Task: estimate the ML-RPBE result for the (101) surface of ScNiSi (Pnma).
Answer: C adsorption energy (RPBE) 2.24 eV

Task: estimate the ML-r2SCAN meta-GGA result for the Zr3AuP (010) surface (Cmcm, no. 63).
Answer: ΔE_H* (r2SCAN) -1.04 eV

Task: estimate the ML-r2SCAN meta-GGA result for the TaNiAu (11-1) surface (C2/m, no. 12).
Answer: adsorption energy of CH3 calculated with the r²SCAN functional -0.01 eV

Task: estimate the ML-r2SCAN meta-GGA result for the LaSbO4 (010) surface (P2/c, no. 13).
Answer: ΔE_O* (r2SCAN) 3.05 eV

Task: estimate the ML-RPBE result for the Sc4SnO3 (010) surface (Cmmm, no. 65).
Answer: O adsorption energy (RPBE) -1.78 eV

Task: estimate the ML model of the study of adsorption in HSE06+D4 (starting from r2SCAN's structures) result for the ZrSc2SiGePt (100) surface (Amm2, no. 38).
Answer: HSE06-D4 adsorption energy of CO -2.18 eV

Task: estimate the ML-r2SCAN meta-GGA result for the alpha-EuB3O6 (100) surface.
Answer: ΔE_O* (r2SCAN) 3.47 eV

Task: estimate the ML-RPBE result for the (10-10) surface of MgBe2B2 (P-3m1).
Answer: energy of adsorption of OOH (GGA-RPBE) 2.17 eV

Task: estimate the ML-RPBE result for the (010) surface of Ge3Zn3N (Cmcm).
Answer: N adsorption energy (RPBE) 0.90 eV

Q: What does an ML model of the study of adsorption in HSE06+D4 (starting from r2SCAN's structures) give for the Pt2Zr2C3 (31-1) surface (C2/m, no. 12)?
A: The H adsorption energy (HSE06+D4) is -0.79 eV.

Task: estimate the ML-RPBE result for the Al3AsS (013) surface (Pnma, no. 62).
Answer: H adsorption energy (RPBE) -0.30 eV

Q: What does ML-RPBE give for the V2Pd5Pt5 (111) surface (C2/m, no. 12)?
A: The O adsorption energy (RPBE) is -0.77 eV.

Task: estimate the ML model of the study of adsorption in HSE06+D4 (starting from r2SCAN's structures) result for the Ni4B3 (110) surface (C2/c, no. 15).
Answer: H adsorption energy (HSE06+D4) -0.59 eV

Q: What does ML-RPBE give for the Sr2B3Si5 (010) surface (Ibam, no. 72)?
A: The energy of adsorption of COOH (GGA-RPBE) is -1.22 eV.

Q: What does an ML model of the study of adsorption in HSE06 (starting from r2SCAN's structures) give for the (12-1) surface of Cr8Co4As3P9 (Pm)?
A: The ΔE_S* (HSE06) is -1.18 eV.

Task: estimate the ML-r2SCAN meta-GGA result for the Sr3CaGa2Pt2 (30-32) surface (P-62m, no. 189).
Answer: ΔE_S* (r2SCAN) -2.82 eV